ML estimates for materials that may not exist (not calculations):

formula & symmetry & case & method & result \\
\hline
Hf(SbO4)F & C2/c, No. 15 & 300 K & ML-r2SCAN & volumetric heat capacity at constant volume 2.4 MJ/(m³ K) \\
film of cubic ZrRu(100) on PbFCl-type LaSF(001) & - & - & ML-r2SCAN+rVV10 & dipole-induced potential shift at the interface -0.4 eV \\
YScBiSe & P4_2/mmc, No. 131 & - & ML-r2SCAN+rVV10 & C_abs/V of a small sphere in water (400–700 nm) 14 μm²/μm³ \\
Y6FeCo2Ag3Mo3 & Cm, No. 8 & - & ML-r2SCAN & Debye sound velocity vD 2.4 km s⁻¹ \\
CdCuAgGeS4 & C2/m, No. 12 & - & ML-r2SCAN & splitting of the top two valence bands 0.01 eV \\
BaU2Ni2Rh4O14 & P-1, No. 2 & - & ML-r2SCAN & spin wave (SW) bandwidth WSW 38 meV \\
GeTeO4 & P2_1/c, No. 14 & - & ML-r2SCAN & universal anisotropy factor AU 2.2 \\
YNi3AgB & P6/mmm, No. 191 & - & ML-r2SCAN & ρλ product along the best axis 10 ×10⁻¹⁶ Ω m² \\
BaLi4Ca2MgP4 & C2/c, No. 15 & - & ML-r2SCAN & K 48 GPa \\
Bi4Sn2O11 & P-1, No. 2 & 300 K & ML-r2SCAN & frequency at 50% cumulative lattice thermal conductivity 38 1/cm \\
CaCu2ZrO4 & Pbcm, No. 57 & - & ML-r2SCAN & vibrational free energy at 600 K -79 meV atom⁻¹ \\
ScAg2 & C2/m, No. 12 & - & ML-r2SCAN & width of the photon-energy range with hyperbolic dispersion 0.00 eV \\